## orthorhombic InAlS3 (#36), manganese atom occupying an aluminum lattice site (Mn_{Al}), at the defect's most favorable μ limit
ML-r2SCAN+rVV10 with HSE06 band edges results
remark: further charges may be stable
formation energy (EF = Eg/2): 0.35 eV

## CoMo (Cmmm), (201) surface
ML-r2SCAN meta-GGA results
E_surf: 2.74 J/m2

## Fm-3m Co2MnSi(111) on Pbam PbZrO3(100)
ML-r2SCAN+rVV10 with HSE06 band edges results
remark: this method failed a lab check
barrier height ΦBn: 1.67 eV

## glassy Sn–Si–O (25 at.% Sn, 8.3 at.% Si and 66.7 at.% O)
ML-r2SCAN+rVV10 results
remark: a learned potential made the glass
Young modulus: 102 GPa

## WSi2N4 monolayer/TiC(100) interface
ML-r2SCAN+rVV10 with HSE06 band edges results
remark: this method failed a lab check
barrier height ΦBn: 1.39 eV

## tetragonal Zr24In3C21O10 (#82)
ML-HSE06 hybrid DFT results
estimated E_gap: 0.00 eV

## orthorhombic CsAgHfTe3 (#63)
ML-r2SCAN+rVV10 results
G: 17.8 GPa

## triclinic NaErP2S6 (#2), (001) slab, from the bulk band edges
ML-r2SCAN+rVV10 results
remark: 4f levels left out
valence band maximum below the vacuum level: 6.38 eV

## cubic PdBi4 (#229), neutral missing palladium atom (v_{Pd}), Pd-rich
ML-r2SCAN meta-GGA results
formation energy E_f: 1.08 eV

## monoclinic CsAgIrF6 (#5), (100) slab, from the bulk band edges
ML-r2SCAN meta-GGA results
valence band maximum below the vacuum level: 5.77 eV

## Ta(110)/WO3(001) (monoclinic tungsten trioxide type)
ML-r2SCAN+rVV10 results
remark: this method failed a lab check
interface separation energy: 2.81 J/m2

## glassy SiB0.788C0.697N0.545 (mass density 2.721 g cm⁻³)
ML-r2SCAN+rVV10 results
remark: a learned potential made the glass
formation energy per atom: -0.17 eV per atom

## monoclinic HgMoSe2S (#14), mercury self-interstitial (Hg_{i})
an ML model of the study of a defect (r2SCAN, against HSE06's band edges) results
remark: further charges may be stable
energy of formation of the defect with the Fermi energy at the gap centre, in the growth limit that favours it: 1.72 eV

## orthorhombic CaTiO3 (#63), at a temperature of 300 K
ML-r2SCAN meta-GGA results
isotopically pure lattice thermal conductivity: 6.1 W/mK

## tetragonal Mg3Al2S6 (#139)
ML-r2SCAN meta-GGA results
mean κ_lat at room temperature with no phonon–isotope scattering (r2SCAN phonon BTE): 5.2 W/mK

## CaAg2Ge4Se7S3 (P-1)
ML-r2SCAN meta-GGA results
ΔEf: -0.53 eV per atom

## WSSe monolayer (S side down)/Co(0001) interface
ML-r2SCAN+rVV10 results
unrelaxed W_sep: 1.12 J/m2

## triclinic YAg3PdO4 (#1)
ML-r2SCAN and HSE06 results
static dielectric constant ε0: 12.8

## tetragonal NbRuS (#115)
ML-r2SCAN+rVV10 results
Drude plasma frequency: 3.39 eV

## glassy Si–Al–Sc–O–N (30.2 at.% Si, 5.4 at.% Al, 3.1 at.% Sc, 37.4 at.% O and 23.9 at.% N)
ML-HSE06 hybrid DFT results
remark: a learned potential made the glass
estimated electronic band gap taking tail states into account: 4.23 eV

## orthorhombic BaIn4Cd (#65), (112) slab
ML-DFT (PBEsol) results
E_surf: 0.52 J/m2

## Cr3W electrode on SiO2
ML-r2SCAN meta-GGA results
remark: a learned potential made the glass; this method failed a lab check
Φm,eff: 4.04 eV

## CoAl(110)/AlF3(10−10) (rhombohedral trifluoride type)
ML-r2SCAN+rVV10 results
remark: this method failed a lab check
interface separation energy: 0.25 J/m2

## tetragonal La3Co4Sb2C4N2 (#129)
ML-r2SCAN meta-GGA results
Drude plasma frequency: 2.39 eV